Estimated by a model fitted to DFT

Crystal, Functional, Remark, Work of separation [J/m²]
P-31c Ti3O(0001) on P63/mmc Ru2B3(10-11), ML-predicted r2SCAN+rVV10, -, 5.86
Cd(0001) bonded to MgGa2O4(001), ML-predicted r2SCAN+rVV10, this method failed a lab check: a work of adhesion's change between two substrates, 0.47
VIr3(100)/Ti3AlN(100) interface, ML-predicted r2SCAN+rVV10, -, 5.08
IrO2(101)/SrPd5(0001) interface, ML-predicted r2SCAN+rVV10, -, 2.71
Cd(0001)/Pd13Te3(111) interface, ML-predicted r2SCAN+rVV10, -, 2.68
I4/mmm TiH2(112) on R-3m RbPrSe2(0001), ML-predicted r2SCAN+rVV10, this method failed a lab check: work of separation, 0.33
P63/mmc Ru(10-11) on P63/mmc WS2(0001), ML-predicted r2SCAN+rVV10, this method failed a lab check: work of separation, 1.46
Fd-3m ScNi2(111) on Pm-3m Ti3AlN(111), ML-predicted r2SCAN+rVV10, -, 4.65
VB2(10-12)/InS(010) interface, ML-predicted r2SCAN+rVV10, this method failed a lab check: work of separation, 2.62
CoB(210)/CoPt(100) interface, ML-predicted r2SCAN+rVV10, -, 4.27
Zr5Al3C(10-10)/Ni(100) interface, ML-predicted r2SCAN+rVV10, -, 4.25
MgSe2(100)/InGaSb2(001) [zincblende (100)] interface, ML-predicted r2SCAN+rVV10, -, 0.69
P63/mmc WB2(0001) on Cmcm SrSn(111), ML-predicted r2SCAN+rVV10, -, 2.51
R3m MoS2(0001) on Aem2 Bi2TeO5(100), ML-predicted r2SCAN+rVV10, -, 0.35
TbZn(110)/Ba3P2O8(0001) interface, ML-predicted r2SCAN+rVV10, this method failed a lab check: work of separation, 0.64
Ta2Ni(110)/MoGe2(001) interface, ML-predicted r2SCAN+rVV10, -, 4.27
FePd(101)/TaRu(101) interface, ML-predicted r2SCAN+rVV10, -, 4.17
P63/mmc Ti2AlC(0001) on Pnma HfSi(210), ML-predicted r2SCAN+rVV10, -, 3.74
YSi(010)/TiSi2(001) [Cmcm] interface, ML-predicted r2SCAN+rVV10, -, 1.93
Au(100)/LaPb3(100) interface, ML-predicted r2SCAN+rVV10, -, 2.32
BaBr2(101)/AlN(10-10) interface, ML-predicted r2SCAN+rVV10, -, 0.94
MnAl(001)/Sc5Si3(10-10) interface, ML-predicted r2SCAN+rVV10, -, 3.19
Immm Nb3B4(001) on Pm-3m CuAu3(110), ML-predicted r2SCAN+rVV10, -, 3.84
HoRh(110)/CdAs2O6(10-10) interface, ML-predicted r2SCAN+rVV10, this method failed a lab check: work of separation, 3.72
β-MoTe2(001)/Fe(111) interface, ML-predicted r2SCAN+rVV10, -, 1.55
Ti(10-10)/TiH2(101) interface, ML-predicted r2SCAN+rVV10, -, 3.15
Sr2Ta2O7(010)/SrIn2P2(10-10) interface, ML-predicted r2SCAN+rVV10, -, 0.61
CaAgP(10-10)/Ba3In2O6(001) interface, ML-predicted r2SCAN+rVV10, -, 1.16
WN(0001)/NbIr(100) interface, ML-predicted r2SCAN+rVV10, -, 6.03
SrMg2Sb2(10-11)/GaPO4(0001) interface, ML-predicted r2SCAN+rVV10, -, 1.84
BaZnOS(010)/B6As(01-12) interface, ML-predicted r2SCAN+rVV10, -, 1.01
MgWO4(010)/GeSe(100) interface, ML-predicted r2SCAN+rVV10, -, 0.33